Within ML-r²SCAN+D3, glassy GeSiS (atomic ratio Ge:Si:S = 45:20:35) (remark: a learned potential made the glass) is found to have a formation energy E_f of -0.16 eV/atom.
Within ML-r2SCAN, Sc9Y10N20(10-17) surface (R-3m) is found to have a work function Φ of 3.76 eV.
Hf3Zn in contact with a-Al2O3 was studied in ML-r2SCAN (remark: a learned potential made the glass), where its work of adhesion W_ad for rigid separation equals 3.00 J m-2.
glassy BaSe9 was studied in ML-r2SCAN (remark: a learned potential made the glass), where its zero-frequency dielectric constant equals 10.9.
Within ML-r²SCAN+rVV10, glassy Si–B–Y–Al–O (12 at.% Si, 10.5 at.% B, 8.3 at.% Y, 6.8 at.% Al and 62.4 at.% O) (remark: a learned potential made the glass) is found to have a ρ of 3.10 g/cm^3.
the O-terminated diamond(100)/TiIr interface was studied in ML-r2SCAN, where its interface energy per unit area equals -4.96 J m-2.
Within ML-r²SCAN with HSE06's shift, melt-quenched amorphous WAs (atomic ratio W:As = 73:27) (remark: a learned potential made the glass; this method failed a lab check) is found to have an estimated band gap energy by the Tauc method of 2.65 eV.
Ba7LaIn4Ga4 (Amm2) was studied in ML-r2SCAN, where its shear elastic modulus equals 14.7 GPa.
Within ML-RPBE, AcIr3In2(100) surface (Pna2_1) is found to have an energy of adsorption of CH3 (GGA-RPBE) of 0.59 eV.
Cu/In0.6875Al0.3125As0.625P0.375 on InP(001) was studied in ML-HSE06 + spin-orbit coupling (remark: this method failed a lab check), where its valence band step from In0.6875Al0.3125As0.625P0.375 to Cu equals 0.19 eV.
the orthorhombic FeB(001)/cubic LaPt2(110) interface was studied in ML-r²SCAN+rVV10 (remark: this method failed a lab check), where its ideal work of separation equals 3.29 J m-2.
Within ML-r2SCAN, a dilute Bi solute in Mo (Im-3m) is found to have a solution energy relative to the elemental solute of 2.33 eV.
Within ML-r2SCAN, crystalline MoCa on amorphous HfO2 (remark: a learned potential made the glass; this method failed a lab check) is found to have an effective metal work function of 3.33 eV.
Within ML-r2SCAN, Dy6As5(10-1) surface (C2/m) is found to have a surface energy σ of 0.75 J m-2.
Within ML-HSE06, ZnGa4P4O (Imm2) is found to have an estimated electronic band gap of 1.86 eV.
GaLa on amorphous Al2O3 with 2 O/nm² between them was studied in ML-r2SCAN (remark: a learned potential made the glass), where its work of adhesion W_ad for rigid separation equals 2.73 J m-2.
Within ML-r2SCAN, In8GaPb2(20-1) surface (C2/m) is found to have a work function Φ of 3.95 eV.
Within ML-HSE06, K3SrNp2O9 (P-3m1) is found to have an effective mass of holes of 7.3 m₀.
Within ML-HSE06, Zr2Pd2GaSb (I-42d) is found to have an estimated electronic band gap of 0.76 eV.
glassy GeSiTe (atomic ratio Ge:Si:Te = 22:63:15) was studied in ML-r²SCAN with HSE06's shift (remark: a learned potential made the glass; this method failed a lab check), where its estimated band gap energy by the Tauc method equals 0.88 eV.
Within ML-r²SCAN+rVV10, the trigonal HfS2(0001)/tetragonal ZnF2(101) interface (remark: this method failed a lab check) is found to have an ideal work of separation of 0.31 J m-2.
Ca3Si in contact with a-ZrO2 was studied in ML-r2SCAN (remark: a learned potential made the glass; this method failed a lab check), where its effective metal work function equals 3.52 eV.
Within ML-r2SCAN, NbY in contact with a-SiO2 (remark: a learned potential made the glass; this method failed a lab check) is found to have an effective metal work function of 3.18 eV.
The (100) surface of ZnGeP2 (Pna21) was studied in ML-r2SCAN, where its surface energy σ equals 0.80 J m-2.